Rough figures, taken from calculations and perturbed at random.

With approximate DFT (r2SCAN), the minimum segregation energy for the Ag(Os) alloy at 450 K is 0.12 eV.
The approximate r²SCAN+rVV10 with HSE06 band edges number for the valence band lineup (GaN measured from Ca4P2O) of the cubic GaN(100)/anti-K2NiF4-type Ca4P2O(001) heterointerface is -0.85 eV.
Turning to P in a void of the film (site 2, with 2 Ti, 3 Ge and 2 Si as neighbours) at a contact of amorphous Ti0.50(Si,Ge)0.50 on Si0.5Ge0.5, sample 21, the approximate HSE06+SOC segregation energy ΔE_seg vs. bulk amounts to about -1.44 eV.
We report the approximate hybrid DFT (HSE06) pair binding energy for neutral pair from neutral constituents (positive if bound) for a nearest-neighbor S_C–P_C pair in 4H-silicon carbide as about -0.3 eV.
The approximate hybrid DFT (HSE06) prediction for the pair binding energy for p-type limit, E_F = E_v (positive if bound) of a nearest-neighbor P_Si–B_Si pair in disilicon dinitride oxide (#36) is -0.19 eV.
For the upper bound to the energy barrier for migration in three dimensions of N migration by the interstitial mechanism in HfO2 (Pca21, polar orthorhombic, charge -3) (remark: r2SCAN's barrier changed by -0.35 eV from the smaller supercell to the larger, so it may not be converged in the cell's size), approximate DFT (r2SCAN) yields 1.90 eV.
Within the approximate r²SCAN+rVV10 approximation, the work of interfacial separation for P63/mmc Zr3Al3C5(0001) on P63/mmc SrCuAs(0001) (remark: this method failed a lab check: work of separation) takes the value about 0.6 J m⁻².
Here the segregation energy normalized by the number of defects for a Σ27(552) Mo GB with S_Mo at the small-volume site is given by approximate DFT (r2SCAN) as about -2.5 eV.
This section concerns the Si0.75Ge0.25/Si(110) heterojunction with Pb on an interfacial Ge or Si site (incorporated dose: 0.6x10^14 at/cm2) (remark: the alloy is an ordered stand-in), whose energy of segregation to the interface from within Si0.75Ge0.25 in approximate DFT (r2SCAN) is about 0.0 eV.
For the pair binding energy for neutral pair from neutral constituents (positive if bound) for a nearest-neighbor O_P–N_P pair in gallium(III) phosphide, the approximate hybrid DFT (HSE06) value is 0.3 eV.
System: a nearest-neighbor V_C–Cl_C pair in 4H-silicon carbide (remark: Cl_C–v_C(+1) has rearranged away from the named sites); functional: approximate hybrid DFT (HSE06); pair binding energy for E_F = E_v + E_g/2 (positive if bound): 2.08 eV.
For substitutional Mn on the Al or Ga site at the AlN/GaN(0001) heterointerface (incorporated dose: 2.85x10^14 at/cm2) (remark: a nearly equal site gives another shift), we find the approximate DFT (r2SCAN) relative energy (Al site in bulk-like AlN vs. main interface site) to be 0.0 eV.
In approximate DFT (r2SCAN), the rigid work of separation associated with crystalline Nb3Al deposited on a-HfO2, with 7 interfacial O atoms per nm² (remark: a learned potential made the glass) is about 3.49 J m⁻².
For a Σ27(115) Cu GB with S_Cu at the small-volume site, we find the approximate r²SCAN (VASP, on a learned potential's structure, cutoff ev: 450, mesh ang: 32) segregation energy normalized by the number of defects to be -0.08 eV.
This section concerns N on O's site next to interstitial H in hexagonal La2O3 (P-3m1), whose pair binding energy for neutral pair from neutral constituents (positive if bound) in approximate hybrid DFT (HSE06) is about 3.93 eV.
